Estimates from a network trained on simulations for real and hypothetical materials:

| Crystal | Functional | Remark | Electron barrier [eV] |
|---|---|---|---|
| YTe on an InGaP2 (001) substrate | ML-r²SCAN with HSE06 band edges | this method failed a lab check | 0.7 |
| Nb5Si3 on c-BN(110) | ML-r²SCAN with HSE06 band edges | this method failed a lab check | 2.9 |